monoclinic Na2ScCrS4 in P2/m; ML-r2SCANh; formation enthalpy -1.66 eV/atom
trigonal Hf2V2CuNiSn2B5 in P3m1; ML-r²SCAN; formation enthalpy -0.59 eV/atom
LiCa6Cu22 in Fm-3m; ML-r²SCAN; formation enthalpy -0.05 eV/atom
tetragonal Co2RhAl2Te in P4/nmm; ML-r²SCAN; formation enthalpy -0.49 eV/atom